Estimates, from a fitted model

# ML-estimated E_g [eV]; ML-estimated Youngs modulus [GPa]
Eu0.1La1.9GeSe5 1.47, 64
Rb3AgSn3S8 2.28, 30
Ho0.85Gd0.15ScO3 5.85, 230
Hg0.75Cd0.25S 1.09, 44
Ba2Sb1.1As0.9S5 1.93, 42
Cs2ReH9 5.07, 16
LiFeTe2 0.34, 34
Cs2Cd2Se3 2.60, 27
CoSi0.1C1.9N2O2 3.75, 52
Rb0.98K0.02BS2 3.53, 17
MgCuH6O5 3.41, 80
Cu2Zn0.36Cd0.64GeS4 2.01, 80
TmP5 0.67, 100
Cs2SrSn3Se8 1.99, 25
Eu6IrO12 (R-3, no. 148) 1.74, 150
Mg3Sb0.9Bi1.1 0.15, 39
CsYGeS4 3.26, 35
MgAg2Sn0.95Pb0.05Se4 1.51, 36
Cd0.25Ba0.75Te 2.30, 43
Yb2MnSrO6 2.23, 190
SrSi1.94Ag0.06 0.66, 80
EuLiHfSe3.8Pb0.2 1.52, 58
CaSn0.04Ge0.96O3 4.60, 260
Cs4LaSmAs2S10 2.63, 29